| crystal | symmetry | theory | result |
|---|---|---|---|
| PtAc4LiO8 | Cmmm | ML-r²SCAN | E(VB) − E(VB−1) 0.015 eV |
| BaLaMgPO6 | F-43m | ML-r²SCAN | predicted dE_g/d ln V -3.34 eV |
| Ni4Mn5Y | P4/mmm | ML-r²SCAN | mean imaginary part of the interband dielectric function from 800 to 2500 nm 33.8 |
| Er2PbSi3 | Pmmn | ML-r²SCAN | Fermi-level density of states 0.347 per eV per atom |